Estimates for ideal, clean interfaces

* C2/c SrAl4O7(110) on P2/c GdTaO4(010): ML-r2SCAN+rVV10 work of separation per unit area 1.64 J/m²
* P63/mmc Ti(10-11) on Fdd2 Y3Ge5(011): ML-r2SCAN+rVV10 work of separation per unit area 3.55 J/m²
* R-3c Ga2O3(01-12)/I4_1/a CaWO4(001) interface: ML-r2SCAN+rVV10 work of separation per unit area 1.63 J/m²
* Fm-3m Cu(110) on P43212 Y2Ge2O7(100): ML-r2SCAN+rVV10 (remark: this method failed a lab check: work of separation) work of separation per unit area 1.05 J/m²
* Fm-3m Au(110) on P6/mmm ZrB2(10-11): ML-r2SCAN+rVV10 work of separation per unit area 2.89 J/m²
* Pm-3m ScPd3(111)/Pm-3m ScAl3(111) interface: ML-r2SCAN+rVV10 work of separation per unit area 3.74 J/m²
* Pnma TiB(101)/Fm-3m Au(111) interface: ML-r2SCAN+rVV10 work of separation per unit area 4.09 J/m²
* P42/mnm MoO2(001) on I4/mmm In(110): ML-r2SCAN+rVV10 work of separation per unit area 1.21 J/m²